Surrogate-model predictions

Formula, Space group, System, Method, Remark, E(+2/0) − E_VBM [eV]
monoclinic HfO2, P21/c, As on the O site next to a N atom at an interstitial site, estimated HSE06, shallow levels aren't counted, 2.57